Estimates, from a fitted model

# ML-estimated forbidden gap [electronvolts]; ML-estimated formation enthalpy per atom [eV/atom]; ML-estimated static dielectric constant
InP0.12Sb0.88 = 0.20 -0.17 16.9
Zn0.88Mn0.12Ga2Se4 = 2.4 -0.79 10.0
Ag2SrSi0.25Ge0.75S4 = 1.9 -0.9 11.9
Ba3Zr2Se0.7S6.3 = 1.4 -2.1 40.4
Cs2ZnGe3Te7.96Se0.04 = 1.1 -0.48 10.6
Sn2.3Pd4O9.7 = 1.2 -1.1 12.5
Ge7In3K3Se20 = 2.2 -0.62 11.1
Ba5Ga2Se5.6S2.4 = 2.7 -1.9 12.6